amorphous silicon aluminum hafnium oxynitride (Al/(Si+Al+Hf) = 0.3, Hf/(Si+Al+Hf) = 0.28, N/(N+O) = 0.28); ML-r2SCAN meta-GGA (remark: a learned potential made the glass); static dielectric constant: 10
a-Ta0.65W0.3Si0.05O2.62; ML-r2SCAN meta-GGA (remark: a learned potential made the glass); static dielectric constant: 15
a-Se0.85Si0.08S0.07; ML-r2SCAN meta-GGA (remark: a learned potential made the glass); static dielectric constant: 7.3
a-Hf0.37Si0.28K0.19Al0.16O1.64; ML-r2SCAN meta-GGA (remark: a learned potential made the glass); static dielectric constant: 9